## strontia (SrO) (space group Fm-3m), diffusion of interstitial strontium, ion charge: 2, path: the easiest
ML-HSE06 on a learned potential's paths results
activation energy for migration: 0.54 eV

## HfZrC (space group P3m1), carbon vacancy diffusion, path: the easiest
ML-r²SCAN on a learned potential's paths results
activation energy for migration: 2.91 eV

## ZnGa2SnAs4 (space group I-42m), diffusion of interstitial zinc, ion charge: 2, path: the easiest
ML-r²SCAN+rVV10 on a learned potential's paths results
activation energy for migration: 0.64 eV

## MgGeN2 (space group Pna21), Mg migration by the vacancy mechanism, charge: 2, path: the easiest
ML-HSE06 on a learned potential's paths results
activation energy for migration: 0.85 eV

## Ra2CaNb6O18 (space group P21/c), O migration by the vacancy mechanism, charge: -2, path: the easiest
ML-HSE06 on a learned potential's paths results
activation energy for migration: 0.83 eV

## RbThSe2F (space group P21/m), diffusion of interstitial fluorine, ion charge: -1, path: the easiest
ML-r²SCAN+rVV10 on a learned potential's paths results
activation energy for migration: 0.52 eV

## BVO4 (space group I41/amd), diffusion of interstitial oxygen, path: the easiest
ML-r²SCAN on a learned potential's paths results
activation energy for migration: 0.78 eV

## CaSi3S2 (space group R-3m), calcium vacancy diffusion, ion charge: 2, path: the easiest
ML-HSE06 on a learned potential's paths results
activation energy for migration: 1.00 eV

## Mn3MgGa (space group Cmcm), Mn migration by the interstitial mechanism, path: the easiest
ML-r²SCAN on a learned potential's paths results
activation energy for migration: 0.46 eV

## CaCd2Se3 (space group Cc), Ca migration by the vacancy mechanism, charge: 2, path: the easiest
ML-r²SCAN+rVV10 on a learned potential's paths results
activation energy for migration: 0.67 eV

## fcc palladium, diffusion of interstitial palladium, path: the easiest
ML-r²SCAN on a learned potential's paths results
activation energy for migration: 0.30 eV

## barium metatantalate (BaTa2O6) (space group Pbam), oxygen vacancy diffusion, ion charge: -2, path: the easiest
ML-HSE06 on a learned potential's paths results
activation energy for migration: 0.61 eV

## HgCdTe2 (space group P-4m2), cadmium vacancy diffusion, ion charge: 2, path: the easiest
ML-r²SCAN+rVV10 on a learned potential's paths results
activation energy for migration: 1.05 eV

## CeMnPuO6 (space group P42nm), manganese vacancy diffusion, ion charge: 3, path: the easiest
ML-r²SCAN on a learned potential's paths results
activation energy for migration: 2.07 eV

## BaAgScTe2Se (space group Cmcm), silver vacancy diffusion, ion charge: 1, path: the easiest
ML-r²SCAN+rVV10 on a learned potential's paths results
activation energy for migration: 0.96 eV

## La2NiSn10 (space group I4/mmm), tin vacancy diffusion, path: the easiest
ML-r²SCAN on a learned potential's paths results
activation energy for migration: 0.31 eV

## ZnNiO2 (space group Cmcm), Zn migration by the vacancy mechanism, charge: 2, path: the easiest
ML-HSE06 on a learned potential's paths results
activation energy for migration: 0.59 eV

## Ga7BP8 (space group Cm), gallium vacancy diffusion, ion charge: 3, path: the easiest
ML-r²SCAN on a learned potential's paths results
activation energy for migration: 1.88 eV

## Sr2ThO4 (space group I4/mmm), O migration by the vacancy mechanism, charge: -2, path: the easiest
ML-HSE06 on a learned potential's paths results
activation energy for migration: 0.46 eV

## MgZnO2 (space group Pmc21), O migration by the interstitial mechanism, path: the easiest
ML-HSE06 on a learned potential's paths results
activation energy for migration: 1.03 eV

## RbNbTeO6 (space group Imma), diffusion of interstitial oxygen, ion charge: -2, path: the easiest
ML-r²SCAN on a learned potential's paths results
activation energy for migration: 1.24 eV

## yttrium pyrogermanate (Y2Ge2O7) (space group C2/m), yttrium vacancy diffusion, ion charge: 3, path: the easiest
ML-HSE06 on a learned potential's paths results
activation energy for migration: 1.52 eV

## Ra2InAlO5 (space group P63/mmc), diffusion of interstitial radium, ion charge: 2, path: the easiest
ML-r²SCAN on a learned potential's paths results
activation energy for migration: 0.54 eV

## tetragonal double perovskite barium holmium tantalate, oxygen vacancy diffusion, ion charge: -2, path: the easiest
ML-HSE06 on a learned potential's paths results
activation energy for migration: 0.65 eV